Surrogate-model predictions

formula  method  remark  work of separation [J/m2]
Pnma ZrPtGe(101) on R3c Ag3AsS3(11-20)  ML-estimated r²SCAN+rVV10  this method failed a lab check: work of separation  1.7
LaRh2(100)/NbP(103)  ML-estimated r²SCAN+rVV10  -  3.3
Be(0001) on a SrO-terminated cubic perovskite-structured SrTiO3(001) substrate  ML-estimated r²SCAN+rVV10  this method failed a lab check: a work of adhesion's change between two substrates  1
V8N(100)/Ag(100)  ML-estimated r²SCAN+rVV10  -  3.2
TaNi3(100)/cubic La(100)  ML-estimated r²SCAN+rVV10  -  3.2
CoGa3(001)/OsP2(101)  ML-estimated r²SCAN+rVV10  this method failed a lab check: work of separation  3
TaSi2(0001)/LaGa2(0001)  ML-estimated r²SCAN+rVV10  -  2.8
Ni3C(11-23)/Co2Si(100)  ML-estimated r²SCAN+rVV10  -  4.3
P-3m1 Sb2Te(0001) on P6/mmm LaCu2(10-11)  ML-estimated r²SCAN+rVV10  -  1.8
RbCl(100)/HoNiSb(110)  ML-estimated r²SCAN+rVV10  -  0.5
Pd3S(001)/BaZrO3(110)  ML-estimated r²SCAN+rVV10  this method failed a lab check: work of separation  0.9
P42/mnm RuO2(101) on P-31m Ta2N(0001)  ML-estimated r²SCAN+rVV10  -  5.9
ThNi2(0001)/rhombohedral Al2O3(0001)  ML-estimated r²SCAN+rVV10  this method failed a lab check: work of separation  1.8
cubic La(100)/rhombohedral LaAlO3(01-12)  ML-estimated r²SCAN+rVV10  this method failed a lab check: work of separation  1.5
GeS(001)/MgSiN2(010)  ML-estimated r²SCAN+rVV10  -  0.7
BaAg5(0001)/Mg(0001)  ML-estimated r²SCAN+rVV10  -  1.8
TbAs(100)/CuAl2(110)  ML-estimated r²SCAN+rVV10  -  1.4
Mo2GaC(0001)/Rh(110)  ML-estimated r²SCAN+rVV10  -  5.6
P-6m2 NbN(10-11) on R-3m RbSmSe2(0001)  ML-estimated r²SCAN+rVV10  this method failed a lab check: work of separation  0.4
HfPdSn(100)/NaI(100)  ML-estimated r²SCAN+rVV10  -  1
Nb2B3(010)/Pd4S(001)  ML-estimated r²SCAN+rVV10  -  4.7
ScAl3(111)/CrB(010)  ML-estimated r²SCAN+rVV10  -  4
InTe(100)/SnO2(100)  ML-estimated r²SCAN+rVV10  this method failed a lab check: work of separation  0.7
V(110) on TiSi-ended Ti5Si3(0001) (Mn5Si3 structure)  ML-estimated r²SCAN+rVV10  this method has passed no lab check, and failed one on pairs that react  4.5